## Mg2P2O7 (P21/c)
ML-DFT (r2SCAN) results
net spin moment: 0.00 Bohr magnetons per atom

## Sr2MgPd6 (#164)
ML-DFT (r2SCAN) results
reflectivity for light of wavelength 450 nm: 49 %

## Ba3Y3Ta6AlS6O18 (#148)
ML-DFT (r2SCAN) results
ionic dielectric constant ε_ion: 15

## Y2MgTe4 (#227)
ML-r²SCAN+SOC results
conduction-band spin splitting Δ_c: 0 meV

## LaAu2Ge2 (I4/mmm), (112) surface
ML-DFT (r2SCAN) results
azimuthally averaged tensile surface stress: 1.3 N/m

## CuBePdO4 (#14)
ML-r²SCAN and HSE06 results
electronic polarizability: 10 Å³ per formula unit

## LaAgIn2Sn (#107)
ML-DFT (r2SCAN) results
−ε_1/ε_2 at 633 nm: 0.1

## LiFe3 (#225)
ML-DFT (r2SCAN) results
Fermi-level spin polarization magnitude: 64 %

## WSO4 (#65), at 300 K
ML-r²SCAN+U results
specific-heat-weighted anharmonic phonon linewidth in percent of frequency: 2.3

## Na2Ta2Bi4SO13 (#14)
ML-DFT (r2SCAN) results
Debye temp.: 322 K

## AlGa2Sb2P (#136)
ML-DFT (r2SCAN) results
frequency of the highest phonon mode: 423 cm^-1

## Tm15Mg20Al8Sn12 (#12)
ML-DFT (r2SCAN) results
remark: probably metallic, and in good metals electrons carry most of the heat
minimum lattice thermal conductivity: 0.65 W/(m K)